Machine-learning estimates for materials that may not exist (not simulated directly):

Crystal, Symmetry, Case, Method, Energy to exchange two nearby atoms [eV]
yttrium mercury selenide (Y₄HgSe₃), I4/mmm, "Hg_Y + Y_Hg antisite pair, charge: 0", ML-r²SCAN, 4.23